Crystal & Space group & System & Method & Remark & Result \\
\hline
rhombohedral La₄DyZnS₄ & R-3m & - & ML-r²SCAN & - & bulk modulus K 76 GPa \\
a-Tb₂Ti₂O₇ on top of 1L-WS₂ & - & - & ML-r²SCAN with hybrid band edges & a learned potential made the glass; this method failed a lab check; 4f levels left out & electron barrier height 1.71 eV \\
rhombohedral SiAlBr₇ & R3 & - & ML-r²SCAN & - & G-modulus 3.60 GPa \\
amorphous La47Ta29Hf18Ge6 oxide & - & - & ML-r²SCAN with HSE06's shift & a learned potential made the glass; this method failed a lab check & estimated optical gap E_opt from Tauc extrapolation 5.17 eV \\
C2/c YNbO4(010) on R-3m MgCN2(01-12) & - & - & ML-r²SCAN+rVV10 & this method failed a lab check & work of separation (WoS) 0.78 J/m2 \\
orthorhombic Pd₂RuSi₆ & Pbam & - & ML-r²SCAN & - & G-modulus 75 GPa \\
amorphous Y58Ti23Si19 oxynitride with 20% N & - & - & an ML model of a learned potential & - & volumetric mass density 4.58 g/cc \\
trigonal Co₁₄Ti₇O₁₂N₉ & P-3m1 & - & ML-r²SCAN & - & enthalpy of formation -1.37 eV atom⁻¹ \\
P42/nmc ZrO2(101) on I4/mmm Gd2BiO2(103) & - & - & ML-r²SCAN+rVV10 & this method failed a lab check & work of separation (WoS) 1.52 J/m2 \\
film of orthorhombic Ca₃GeO (110) on tetragonal CuGaS₂ (101) & - & - & ML-r²SCAN+rVV10 with HSE06 band edges & - & valence band offset of the film with respect to the substrate 1.53 eV \\
amorphous 24.2La₂O₃–42.2TeO₂–19.9ZnO–13.7GeO₂ (mol%) & - & - & ML-r²SCAN with HSE06's shift & a learned potential made the glass; this method failed a lab check & estimated optical gap E_opt from Tauc extrapolation 3.89 eV \\
Ba5Ge2Si2 & Cmce & - & ML-r²SCAN & - & free-carrier plasma frequency 1.18 eV \\
orthorhombic ordered Mg₀.₅Zn₁.₅BPN₄ & Imm2 & - & ML-r²SCAN & - & effective hole mass 1.17 m₀ \\
monoclinic ordered CdSnAs₀.₅P₁.₅ & C2 & P-site B & ML-r²SCAN with HSE06 band edges & further charges may be stable & (-1/0) defect level above the top of the valence band 0.24 eV \\
orthorhombic Mg₂TeAs₂S₄ & Pmmn & - & ML-r²SCAN & - & G-modulus 19.7 GPa \\
amorphous Ga76Si12Ta12 oxide & - & - & ML-r²SCAN & a learned potential made the glass & total dielectric constant (electronic + ionic) 10.7 \\
orthorhombic ScIn₂Cu₄NiHg & Amm2 & - & ML-r²SCAN & - & G-modulus 42.0 GPa \\
Sr in Ag at 600 K & - & - & ML-r²SCAN & - & segregation free energy at grain boundaries (ΔF_seg) -0.90 eV \\
monoclinic Ba₈Mg₉V₄Ga₂Cu₄ & Cm & - & ML-r²SCAN & - & free-carrier plasma frequency 1.53 eV \\
amorphous SiO₂/HfO₂ stack with an oxide layer whose cations are 75% uranium and 25% polonium & - & - & ML-r²SCAN & a learned potential made the glass; this method failed a lab check; the HfO2 is largely crystalline & gate threshold voltage shift -0.518 V \\
Sr4ScSnC6N13 & Cmcm & - & ML-r²SCAN & - & static εr 13.3 \\
cubic GaSb (111)A with a MAX-phase Ti₂AlN (0001) overlayer, fit 2 & - & - & ML-r²SCAN+rVV10 with HSE06 band edges & this method failed a lab check & electron injection barrier 0.48 eV \\
tetragonal TiNi₄Pt₄ & I4/mmm & - & ML-r²SCAN & - & enthalpy of formation -0.39 eV atom⁻¹ \\
orthorhombic SmCrB₄ & Cmmm & (010)-oriented surface & ML-RPBE & - & E_ads(C) from RPBE 1.52 eV \\